## amorphous Ga34As19Nb17Se30
ML-r2SCAN with HSE06's shift results
remark: a learned potential made the glass; this method failed a lab check
estimated Tauc gap: 1.47 eV

## Ti3Zn6FeCo12Cu2 (space group R-3m)
ML-PBEsol results
K0: 201 GPa

## Li4Hf5O12 (space group C2/c)
ML-HSE06 results
formation energy per atom: -3.18 eV/atom

## ordered In0.5Al0.5Sb (space group I-42d), Al–In antisite pair, charge: 0
ML-r2SCAN+rVV10 results
formation energy of a close antisite pair: 0.07 eV